ML estimates for known or invented materials (not first-principles results).

ML-DFT-r2SCAN predicts that a largely disordered Ca3Sc electrode on Al2O3, with 2 O/nm² at the interface (remark: a learned potential made the glass; this method failed a lab check) has an effective work function of 3.18 eV. ML-DFT-r2SCAN gives a largely disordered SrY electrode on ZrO2, with 4.5 O/nm² at the interface (remark: a learned potential made the glass; this method failed a lab check) an effective work function of 3.45 eV. ML-DFT-r2SCAN gives a crystalline HfWN2 electrode on HfO2, with 2 O/nm² at the interface (remark: a learned potential made the glass; this method failed a lab check) an effective work function of 4.05 eV. ML-DFT-r2SCAN gives crystalline Zn3Ru on amorphous HfO2 with 4.5 O/nm² between them (remark: a learned potential made the glass; this method failed a lab check) an effective work function of 4.85 eV.